Surrogate-model predictions for known or invented materials (not calculations)

an ML model of a dielectric-dependent hybrid + SOC run on NaTaO3–SrGeO3 heterointerface on a (001) KTaO3 substrate (remark: this method failed a lab check) finished: Ev(first layer) - Ev(second layer) = -0.4 eV
an ML model of a dielectric-dependent hybrid + SOC run on Pb0.5Sr0.5SnO3–KNb0.5Ta0.5O3 heterointerface on a (001) Ba0.5Pb0.5TiO3 substrate (remark: this method failed a lab check) finished: Ev(first layer) - Ev(second layer) = 0.6 eV
an ML model of a dielectric-dependent hybrid + SOC run on K0.5Na0.5Ta0.5Nb0.5O3/KNbO3 on SrTiO3(001) (remark: this method failed a lab check) finished: Ev(first layer) - Ev(second layer) = -0.1 eV
an ML model of a dielectric-dependent hybrid + SOC run on PbSnO3/PbZr0.25Ti0.75O3 on SrTiO3(001) (remark: this method failed a lab check) finished: Ev(first layer) - Ev(second layer) = -0.5 eV
an ML model of a dielectric-dependent hybrid + SOC run on SrZrO3–LaY0.5Al0.5O3 heterointerface on a (001) SrTiO3 substrate (remark: this method failed a lab check) finished: Ev(first layer) - Ev(second layer) = -0.4 eV
an ML model of a dielectric-dependent hybrid + SOC run on β-Al1.25In0.25Ga0.5O3–β-In0.25Al0.75GaO3 heterointerface on a (010) β-Ga2O3 substrate (remark: this method failed a lab check) finished: Ev(first layer) - Ev(second layer) = -0.2 eV
an ML model of a dielectric-dependent hybrid + SOC run on Pb0.5Sr0.5SnO3–Ag0.5K0.5NbO3 heterointerface on a (001) BaTi0.5Si0.5O3 substrate (remark: this method failed a lab check) finished: Ev(first layer) - Ev(second layer) = 0.2 eV
an ML model of a dielectric-dependent hybrid + SOC run on β-AlGaO3–β-AlGa0.5Sc0.5O3 heterointerface on a (001) β-Al0.75In0.25GaO3 substrate (remark: this method failed a lab check) finished: Ev(first layer) - Ev(second layer) = 0.1 eV
an ML model of a dielectric-dependent hybrid + SOC run on BaSn0.5Zr0.5O3–SrSnO3 heterointerface on a (001) LaInO3 substrate (remark: this method failed a lab check) finished: Ev(first layer) - Ev(second layer) = 0.1 eV
an ML model of a dielectric-dependent hybrid + SOC run on Pb0.5Sr0.5TiO3–KNbO3 heterointerface on a (001) K0.5Na0.5Ta0.25Nb0.75O3 substrate (remark: this method failed a lab check) finished: Ev(first layer) - Ev(second layer) = 1.0 eV
an ML model of a dielectric-dependent hybrid + SOC run on KSb0.25Nb0.75O3–Pb0.5Sr0.5HfO3 heterointerface on a (001) KTaO3 substrate (remark: this method failed a lab check) finished: Ev(first layer) - Ev(second layer) = -1.0 eV
an ML model of a dielectric-dependent hybrid + SOC run on β-Al1.5In0.25Ga0.25O3–β-Al1.25In0.25Ga0.5O3 heterointerface on a (010) β-Al0.75Ga1.25O3 substrate (remark: this method failed a lab check) finished: Ev(first layer) - Ev(second layer) = -0.1 eV